Estimates, from a fitted model

Columns: ML-estimated energy of formation [eV/atom]; ML-estimated Debye temperature [K]; ML-estimated highest zone-centre phonon frequency [cm^-1]
P7Au3 = -0.13 292 502
HS = -0.12 220 2511
S0.0291V0.9409Sb2 = -0.17 253 272
Pca21 CsAsS2F2 = -1.50 157 582
NdLi3F6 = -3.67 448 528
P-3m1 Zn3Bi2 = -0.02 155 176
Dy4O = -1.24 235 279
Se6Pd3Rh2 = -0.40 221 259
KH2ClO = -1.50 266 2401
CsTl0.801Rb0.089Cl3 = -1.57 132 291
Be2N6 = 0.06 470 2220
CrRh3 = -0.12 476 239
LiGd = 0.00 201 221
Fe(HO)3 = -1.26 548 3265
MoSiO4 = -2.51 655 1004
BaCaSn = -0.74 201 168